CsZn4As2P (P4/mmm) by ML-HSE -> predicted band gap 0.60 eV
crystalline TaZr gate electrode on a-Al₂O₃ by ML-r²SCAN (remark: a learned potential made the glass; this method failed a lab check) -> effective work function 3.72 eV
PrBaPO (P1̄), absolute temperature 300 K by ML-r²SCAN -> isotopically pure lattice thermal conductivity 2.54 W/(m K)
praseodymium oxide chloride (P4/nmm), Hᵢ by an ML model of the study of a defect (r2SCAN+rVV10, against HSE06's band edges) (remark: further charges may be stable) -> defect's formation energy in mid-gap, under the growth that favours it 1.44 eV
amorphous P45La29Ba26 oxide by ML-r2SCAN with HSE06's shift (remark: a learned potential made the glass; this method failed a lab check) -> predicted Tauc gap 6.25 eV
Ag₁₆Cr₇O₂₀(AsO₄) (P1), (111) slab by ML-r²SCAN -> surface energy 0.59 J/m2
Li₅PSe₄F₂ (Amm2) by ML-r²SCAN -> shear modulus 12.8 GPa
amorphous 47ZrO₂-36TiO₂-17SiO₂ (mol%) by ML-r²SCAN (remark: a learned potential made the glass) -> static dielectric constant 19.8
Sr₃Zn (P4/mmm) by ML-r²SCAN -> plasma frequency 3.59 eV
GeRu₂O₆ (Cmmm), (010) slab by an ML model of the study of adsorption in HSE06+D4 (starting from r2SCAN's structures) -> adsorption energy of CO by HSE06+D4 -1.05 eV
NbC (Fm-3m), (100) surface by ML-BEEF-vdW, on RPBE's structures -> adsorption energy of OH by BEEF-vdW -0.50 eV
CaCoIrP₂ (I4̄m2), (112) slab by ML-r²SCAN -> work function 4.03 eV
TiMn5NbSb5 (P2) by ML-r2SCAN+rVV10 -> shear modulus 36.9 GPa
La₄MgAg (P4/mmm), V_{Ag}⁰, silver chemical potential at its upper limit by ML-r²SCAN -> formation energy 0.95 eV
zinc orthogermanate (I4̄2d), pair of Ge_Zn and Zn_Ge antisite defects, charge: 0 by ML-r²SCAN -> energy to exchange two nearby atoms 2.17 eV
LaRh(001) on top of Yb(100) by ML-r2SCAN+rVV10 (remark: this method failed a lab check) -> work of separation 1.97 J/m²
YTiGa₃ (Cmcm), (111) slab by ML-r²SCAN -> surface energy 1.37 J/m2
amorphous 23.5Ta₂O₅-39.5HfO₂-37GeO₂ (mol%) by ML-r²SCAN (remark: a learned potential made the glass) -> static dielectric constant 13.6
C₁₉H₁₆N₄O (Cc) by ML-r2SCAN+rVV10 -> electron effective mass 7.2 m_e
Ti₂N/Ge(100) by ML-r²SCAN -> interface energy 1.09 J/m²
PbS(100)/GaAs(100) heterojunction by ML-r2SCAN+rVV10 with HSE06 band edges -> valence offset (film less substrate) -0.30 eV
junction between GaSb and GaSb₀.₉₃₇₅As₀.₀₆₂₅ (substrate: GaSb(110)) by ML-HSE06 + SOC (remark: this method failed a lab check) -> electron barrier from the first layer into the second -0.13 eV
Hf2Mg3Zr3Sc4Au (Pm), (10-2) surface by ML-r²SCAN -> surface energy 1.41 J/m2
Pd(111) on Ti-ended CaTiO3(010) (orthorhombic perovskite structure) by ML-r2SCAN+rVV10 (remark: this method failed a lab check) -> work of separation 1.37 J/m²